Values estimated by a neural network for known or invented materials.

ML-r2SCAN run on KNaOsCl6 in P312, (11-22) surface finished: ionization potential = 5.74 eV
ML-r2SCAN+U and HSE06 run on LiCuMnO4 in Imma finished: static permittivity = 12.8
ML-r2SCAN+rVV10 run on nickel(111)/single-layer molybdenum ditelluride finished: unrelaxed work of separation = 1.37 J/m²
ML-r2SCAN+U run on orthorhombic MnBaO2Cl in Cmcm finished: hole mass = 5.8 m_e
ML-r2SCAN run on hexagonal Re in P63/mmc, dilute limit of Sb doping finished: heat of solution from its element = 1.67 eV
ML-r2SCAN run on Co58Zr18Ni14Fe10 glass (remark: a learned potential made the glass) finished: density = 8.27 g/cm³
ML-HSE06 run on amorphous Si66Mg28Sr6 oxide (remark: a learned potential made the glass) finished: estimated gap with tail states = 5.50 eV
ML-r2SCAN run on orthorhombic Pd8Al9NbZrO3 in Immm finished: energy of formation = -1.28 eV per atom
ML-r2SCAN+rVV10 with HSE06 band edges run on Ba5Se4S in Immm, La on Ba's site, in the growth that favours it most (remark: further charges may be stable) finished: formation energy with Fermi level in mid gap = -0.92 eV
ML-r2SCAN with HSE06 band edges run on Nb3Te on c-BN(001) (remark: this method failed a lab check) finished: electron barrier = 3.42 eV
ML-r2SCAN run on rhombohedral Fe24GaZn2Ge6 in R-3, neutral missing iron atom (V_Fe), Fe-rich chemical potentials finished: defect formation energy = 0.58 eV
ML-r2SCAN with HSE06 band edges run on H-terminated diamond(111) contacted by magnesium diboride (remark: this method failed a lab check) finished: electron barrier = 4.78 eV
ML-r2SCAN run on Ta4TiCo3ReSi6 in P-4m2 finished: bulk modulus = 222 GPa
ML-r2SCAN with HSE06 band edges run on orthorhombic Al2SrS4 in Fddd, substitutional manganese on the aluminum site (Mn_Al), optimal growth conditions for forming the defect (remark: further charges may be stable) finished: formation energy with Fermi level in mid gap = 0.06 eV
ML-r2SCAN+rVV10 run on monoclinic Sb4TeSe5 in P21/m finished: shear modulus = 13.0 GPa
ML-r2SCAN+rVV10 with HSE06 band edges run on Ama2 Sr2GeSe4(010)/Pnma lanthanum rhodate (100) heterostructure, fit 2 finished: valence offset (film less substrate) = -0.25 eV
an ML model of a dielectric-dependent hybrid+SOC run on LaScO3/SrZr0.75Hf0.25O3 on Ba0.5Pb0.5SnO3(001) (remark: this method failed a lab check) finished: hole barrier from the first layer into the second = 0.50 eV
ML-r2SCAN+rVV10 and HSE06 run on orthorhombic AcSeH in Pmmn finished: electronic permittivity = 5.79
ML-r2SCAN+rVV10 run on amorphous Si72Ba13La10K5 oxide (remark: a learned potential made the glass) finished: density = 3.28 g/cm³
ML-HSE06 run on triclinic ZrHf3O8 in P1, substitutional iron on the hafnium site (Fe_Hf) (remark: further charges may be stable) finished: transition level above valence band (+1/0) = 0.59 eV
ML-HSE06+SOC run on InAs0.875Sb0.125/Al0.1875Ga0.8125Sb on Al0.875Ga0.125Sb(110) (remark: this method failed a lab check) finished: electron barrier from the first layer into the second = 0.99 eV
ML-r2SCAN run on Ti4Co3Ir9 in P-6m2 finished: estimated band gap = 0.00 eV
ML-r2SCAN+rVV10 run on tetragonal GaZn2AgO4 in I-42m finished: mean electron mass = 0.216 electron masses
ML-r2SCAN+D3 run on amorphous Se65Ge19Te16 (remark: a learned potential made the glass) finished: formation energy = -0.07 eV/atom
ML-r2SCAN+rVV10 with HSE06 band edges run on interface between platinum(001) and tantalum(V) nitride (110) finished: electron barrier = 0.84 eV
ML-r2SCAN run on rhombohedral TaYN2 in R-3m finished: resistivity at 300 K = 31.4 μΩ cm
ML-r2SCAN run on Au in Fm-3m, dilute Ba solute finished: heat of solution from its element = -0.27 eV
ML-r2SCAN with HSE06's shift run on amorphous Hf0.7Sr0.3O0.34N0.91 (remark: a learned potential made the glass; this method failed a lab check) finished: estimated Tauc gap = 2.89 eV
ML-r2SCAN+U run on MnCrTiO6 in P42nm, (110) surface finished: surface energy = 0.86 J/m²
ML-r2SCAN run on Ba4Zn4Ge19 in I-42m, (211) surface finished: surface energy = 0.74 J/m²
ML-r2SCAN+rVV10 run on tetragonal SnHgCu2S4 in I-42m, neutral missing copper atom (V_Cu), Cu-rich chemical potentials finished: defect formation energy = 0.63 eV
ML-r2SCAN run on W3Ta–zirconia interface (remark: a learned potential made the glass) finished: unrelaxed work of separation = 3.41 J/m²